- GaN in P6_3mc, No. 186, tin substitutional on gallium (Sn_Ga): an ML model of the study of a defect (r²SCAN, against HSE06's band edges) (remark: further charges may be stable) defect's formation energy in mid-gap, under the growth that favours it 1.3 eV
- Rb3GeF7 in P4/mbm, No. 127, native rubidium interstitial (Rb_i), at the allowed chemical potentials that minimize its formation energy: ML-r²SCAN with HSE06 band edges (remark: further charges may be stable) formation energy with Fermi level in mid gap 1.0 eV
- Mg2CaP2 in P-3m1, No. 164, hydrogen interstitial (H_i), at the allowed chemical potentials that minimize its formation energy: ML-r²SCAN+rVV10 with HSE06 band edges (remark: further charges may be stable) formation energy with Fermi level in mid gap 1.6 eV
- RbZn4(BO3)3 in P2/c, Rb on B's site, in the growth that favours it most: ML-r²SCAN with HSE06 band edges (remark: further charges may be stable) formation energy with Fermi level in mid gap 4.2 eV
- Sn2FeLa6S14 in P3, No. 143, lanthanum vacancy (V_La), at the allowed chemical potentials that minimize its formation energy: ML-r²SCAN with HSE06 band edges (remark: further charges may be stable) formation energy with Fermi level in mid gap 0.9 eV
- ZnPt(CN)4 in P42/mcm, N vacancy, in the growth that favours it most: ML-r²SCAN with HSE06 band edges (remark: further charges may be stable) formation energy with Fermi level in mid gap 2.8 eV
- InBiS3 in P2_1/m, No. 11, cobalt substitutional on indium (Co_In), at the allowed chemical potentials that minimize its formation energy: ML-r²SCAN+rVV10 with HSE06 band edges (remark: further charges may be stable) formation energy with Fermi level in mid gap 1.0 eV
- AlCd2NaS4 in I-42m, No. 121, aluminum on the cadmium site (Al_Cd), at the allowed chemical potentials that minimize its formation energy: ML-r²SCAN+rVV10 with HSE06 band edges (remark: further charges may be stable) formation energy with Fermi level in mid gap -0.3 eV
- TaCa2N3 in C2/c, No. 15, nitrogen vacancy (V_N), at the allowed chemical potentials that minimize its formation energy: ML-r²SCAN with HSE06 band edges (remark: further charges may be stable) formation energy with Fermi level in mid gap 0.3 eV
- HfO2 in Pca2_1, No. 29, hydrogen interstitial (H_i): an ML model of the study of a defect (r²SCAN, against HSE06's band edges) (remark: further charges may be stable) defect's formation energy in mid-gap, under the growth that favours it 1.3 eV
- GaAl7O12 in R-3, N on O's site: an ML model of the study of a defect (r²SCAN, against HSE06's band edges) (remark: further charges may be stable) defect's formation energy in mid-gap, under the growth that favours it 2.5 eV
- Bi2O2(SO4) in C2/c, Zn on Bi's site: an ML model of the study of a defect (r²SCAN, against HSE06's band edges) (remark: further charges may be stable) defect's formation energy in mid-gap, under the growth that favours it 0.9 eV